Machine-learning estimates, not calculations

| Formula | Method | Remark | Work of separation [J m-2] |
|---|---|---|---|
| Cu3Au(111) on top of SnO(001) | ML-r2SCAN+rVV10 | this method failed a lab check: a work of adhesion's change between two substrates | 1.21 |
| CuAu3(100) on a RbPrSe2(10-11) substrate | ML-r2SCAN+rVV10 | this method failed a lab check: work of separation | 0.82 |
| Cd(0001) on an OsP2(010) substrate | ML-r2SCAN+rVV10 | this method failed a lab check: work of separation | 1.25 |
| Hf3Si2(100) on a SiGe(110) substrate | ML-r2SCAN+rVV10 | this method failed a lab check: work of separation | 3.07 |
| FeAs2(101) on a SrSnO3(010) substrate | ML-r2SCAN+rVV10 | - | 1.98 |
| CaCd2P2(10-11) on a hexagonal GaN(10-10) substrate | ML-r2SCAN+rVV10 | - | 1.14 |
| In(101) on HfGeO4(001) (scheelite structure) | ML-r2SCAN+rVV10 | this method failed a lab check: a work of adhesion's change between two substrates | 0.46 |
| Pm-3m ZrRu(111) on Pnma ZrPtGe(100) | ML-r2SCAN+rVV10 | - | 4.41 |
| Fddd TiSi2(111) on Cmce BaB2Se6(001) | ML-r2SCAN+rVV10 | this method failed a lab check: work of separation | 0.44 |
| NiSi(001) on a Zr2Si(101) substrate | ML-r2SCAN+rVV10 | - | 3.95 |
| NbSb2(20-1) on a trigonal La2O3(01-11) substrate | ML-r2SCAN+rVV10 | this method failed a lab check: work of separation | 0.77 |
| Pt(111) on an InBO3(10-11) substrate | ML-r2SCAN+rVV10 | this method failed a lab check: work of separation | 1.19 |
| ZrSi(010) on a BaSe(100) substrate | ML-r2SCAN+rVV10 | this method failed a lab check: work of separation | 0.52 |
| cubic BN(110) on a BaO2H2(001) substrate | ML-r2SCAN+rVV10 | - | 0.48 |
| F-43m BP(110) on P21/c Ca3WO6(10-1) | ML-r2SCAN+rVV10 | - | 1.75 |
| Ir(111) on Ta-ended Ta2N(10−11) (ε-Fe2N structure) | ML-r2SCAN+rVV10 | this method has passed no lab check, and failed one on pairs that react | 5.74 |